Learned estimates of DFT results for materials that may not exist (not first-principles results).

[ML-r2SCAN meta-GGA] Ta6VGeN8O8 [Cm], (110) surface: E_vac − E_VBM = 5.69 eV
[ML-r²SCAN+U+rVV10] Mn13Ge2I24(0001) surface [P-3]: E_vac − E_VBM = 5.57 eV
[ML-r²SCAN+rVV10] In6AsP5(031) surface [C222]: E_vac − E_VBM = 5.35 eV
[ML-r2SCAN meta-GGA] GaAs (gallium arsenide) [C2], (20-1) surface: E_vac − E_VBM = 5.12 eV